Estimates from a network trained on simulations for materials that may not exist:

Crystal  Symmetry  System  Functional  Result
SnNa₂Cl₄  Pbam  -  ML-r²SCAN shifted to the HSE06 gap + SOC  direct absorption at 589 nm 0.0 per μm
Fe₃In₅  Cmmm  -  ML-r²SCAN  interband ε2 (0.75 eV) 40.2
Na₃Rh₃GeO₈  R3̄m  -  ML-r²SCAN shifted to the HSE06 gap + SOC  estimated onset above band gap 0.203 eV
MnLi₂Ir₅  I4/mmm  -  ML-r²SCAN  unscreened plasma energy of free electrons 4.55 eV
LaAsSn  Pnma  neutral Sn vacancy, Sn-rich  ML-r²SCAN  unrelaxed formation energy 1.38 eV
TbMg₃Zn₈  P3m1  -  ML-r²SCAN  absorption of a small sphere in water (700 to 1350 nm) 2.95 μm²/μm³
Gd4PdO7  P-1  -  ML-r²SCAN  magnetisation 0.002 T
RbNa₂LiU₂Se₆  R3̄m  -  ML-r²SCAN  universal anisotropy index 0.66